ML estimates for materials that may not exist (not first-principles results).

At the ML-r²SCAN level, Mg4B5Au4 in I4/m shows an interband ε2 (0.75 eV) of 48.2.
According to ML-r²SCAN, LaIrSn2Al4 in R-3m has an interband ε2 (0.75 eV) of 27.3.